| crystal | symmetry | system | functional | remark | result |
|---|---|---|---|---|---|
| (103) Zr2HfN2 surface | Immm, orthorhombic | - | ML-r2SCAN+rVV10 | - | work function 3.14 eV |
| W with Sn in solid solution (450 K) | - | - | ML-r²SCAN | - | free energy of segregation to grain boundaries -1.55 eV |
| (0001) ZnTi4GeN2 surface | P-6m2, hexagonal | - | ML-r²SCAN | - | work function 4.72 eV |
| C6H6KRbO7 | P-1, triclinic | - | ML-r2SCAN+rVV10 | - | mean electron effective mass 5.6 m_e |
| ZnSiN2(010) on top of monoclinic BiVO4(010) | - | - | ML-r2SCAN+rVV10 with HSE06 band edges | - | valence offset (film less substrate) 0.27 eV |
| (100) rock-salt yttrium(II) oxide surface | - | - | an ML model of the study of adsorption in HSE06 (starting from r2SCAN's structures) | - | adsorption energy of O by HSE06 -2.39 eV |
| CuZn(110) on B-ended Mo2B(001) (CuAl2 structure) | - | - | ML-r2SCAN+rVV10 | this method failed a lab check | work of separation 3.23 J/m² |
| TiAl(001)/CrN(100) contact | - | - | ML-r2SCAN+rVV10 with HSE06 band edges | this method failed a lab check | electron barrier 0.33 eV |
| amorphous Zn34Ga32In27Ge7 oxide | - | - | ML-r²SCAN | a learned potential made the glass | static dielectric constant 13.1 |
| Ba2NbN3 | C2/m | - | ML-HSE06 | - | predicted band gap 2.74 eV |
| monolayer phosphorene on TiSe2 | - | - | ML-r2SCAN+rVV10 with HSE06 band edges | this method failed a lab check | electron barrier 1.27 eV |
| Ni12Cu8GaIn3 | P4/mmm, tetragonal | Ni(i) migration, path: the easiest | ML-r2SCAN on a learned potential's paths | - | migration barrier 0.38 eV |
| (001) Ir8Ta surface | I4/mmm, tetragonal | - | ML-r²SCAN | - | surface energy 3.04 J/m2 |
| Nb4TlTe10Mo4Se6 | R3m, rhombohedral | - | ML-r2SCAN+rVV10 | - | shear modulus 20.9 GPa |
| NaSbO3/LaScO3 heterojunction grown on BaGeO3(001) | - | - | an ML model of a dielectric-dependent hybrid+SOC | this method failed a lab check | electron barrier from the first layer into the second 3.42 eV |
| β-Al1.25In0.5Ga0.25O3/β-AlIn0.25Ga0.75O3 heterojunction grown on β-Al0.75In0.5Ga0.75O3(−201) | - | - | an ML model of a dielectric-dependent hybrid+SOC | this method failed a lab check | electron barrier from the first layer into the second -0.10 eV |
| (11-1) RbInIr2O6 surface | C2/c, monoclinic | - | ML-r²SCAN | - | surface energy 0.71 J/m2 |
| Pt2Ge/α-Ga2O3(0001) interface | - | - | ML-r²SCAN | - | interface energy 1.28 J/m² |
| VTa2B3O12 | P1, triclinic | - | ML-HSE06 | - | electronic permittivity 3.97 |
| amorphous Si43Ge13Se27Te17 | - | - | ML-r2SCAN+rVV10 | a learned potential made the glass | density 3.86 g/cm³ |
| GaP/AlAs heterojunction grown on In0.625Al0.375As(001) | - | - | ML-HSE06+SOC | this method failed a lab check | electron barrier from the first layer into the second 0.29 eV |
| Ga2SeO3F2 | Pnma, orthorhombic | - | ML-r2SCAN+U | without LO-TO splitting | highest zone-center phonon frequency 832 cm-1 |
| ZrThSc3ON4 | P21/m, monoclinic | - | ML-r²SCAN | - | formation energy -2.24 eV/atom |
| U3Cs2O10 | C2/c, monoclinic | - | ML-r2SCANh | - | electronic permittivity 3.70 |